| compound | functional | remark | separation work [J/m^2] |
|---|---|---|---|
| tetragonal IrO2(100) on hexagonal BaNiO3(10-10) | ML-r²SCAN+rVV10 | this method failed a lab check | 1.0 |
| Fm-3m Au(111) on F-43m ZnTe(110) | ML-r²SCAN+rVV10 | this method failed a lab check | 0.8 |
| tetragonal Mo2N(001) on triclinic Te3SeO8(001) | ML-r²SCAN+rVV10 | this method failed a lab check | 1.8 |
| orthorhombic LiC(112) on cubic BaSnO3(100), lattice match 2 | ML-r²SCAN+rVV10 | this method failed a lab check | 1.4 |
| tetragonal NbRu(110) on monoclinic Ba3P14(010) | ML-r²SCAN+rVV10 | this method failed a lab check | 2.8 |
| Cmcm LaRh(010) on Fm-3m PtIn2(111) | ML-r²SCAN+rVV10 | this method failed a lab check | 1.8 |
| hexagonal Nb3Se4(10-10) on tetragonal NbPd3(001) | ML-r²SCAN+rVV10 | this method failed a lab check | 2.3 |
| P2/c ZnWO4(010) on I41/amd Mo2N(001), fit 4 | ML-r²SCAN+rVV10 | this method failed a lab check | 2.0 |
| cubic Mg2Sn(111) on hexagonal Mg3BN3(10-10) | ML-r²SCAN+rVV10 | this method failed a lab check | 1.1 |
| orthorhombic Ag3Sn(001) on hexagonal BaNiO3(10-10) | ML-r²SCAN+rVV10 | this method failed a lab check | 0.7 |
| TaN(11-20) [P-62m] on cubic ScNiSb(110) | ML-r²SCAN+rVV10 | this method failed a lab check | 2.1 |
| monoclinic Co2Al9(101) on cubic NiMnSb(111) | ML-r²SCAN+rVV10 | this method failed a lab check | 3.2 |
| TaN(10-10) [P-62m] on hexagonal Y5Si3(0001) | ML-r²SCAN+rVV10 | this method failed a lab check | 3.7 |
| Fm-3m YN(100) on F-43m GaSb(100) | ML-r²SCAN+rVV10 | this method failed a lab check | 1.0 |
| tetragonal CrO2(110) on trigonal SrMg2N2(0001) | ML-r²SCAN+rVV10 | this method failed a lab check | 1.9 |
| cubic Cs2PbCl6(111) on cubic GaSb(111)A | ML-r²SCAN+rVV10 | this method failed a lab check | 1.1 |
| cubic Ba3SnO(111) on tetragonal ZrSiO4(110) | ML-r²SCAN+rVV10 | this method failed a lab check | 1.2 |
| tetragonal TiAlN2(001) [rock salt (100)] on tetragonal InGaAs2(100) [zincblende (110)] | ML-r²SCAN+rVV10 | this method failed a lab check | 1.3 |
| P6/mmm HfB2(11-20) on I-42m Cu2CdGeSe4(001) | ML-r²SCAN+rVV10 | this method failed a lab check | 2.0 |
| cubic Ni3Ge(111) on hexagonal Li3As(0001) | ML-r²SCAN+rVV10 | this method failed a lab check | 1.2 |
| R-3m Ba2PCl(0001) on I4/m Nb4N5(001) | ML-r²SCAN+rVV10 | this method failed a lab check | 0.6 |
| tetragonal CoGa3(100) on tetragonal CuGaS2(110) | ML-r²SCAN+rVV10 | this method failed a lab check | 1.2 |
| orthorhombic CoGe2(111) on tetragonal BaMoO4(001) | ML-r²SCAN+rVV10 | this method failed a lab check | 0.6 |
| tetragonal NbP(001) on cubic Ag3PO4(110) | ML-r²SCAN+rVV10 | this method failed a lab check | 3.2 |